crystal, symmetry, system, theory, result
Ir2Se3, R-3c, "neutral Se vacancy, Se-rich", ML-HSE06+D3, formation enthalpy 3.29 eV
Tl2Li12C4N4O7, Pnma, -, ML-r2SCAN+rVV10, conduction-band effective mass 1.19 m0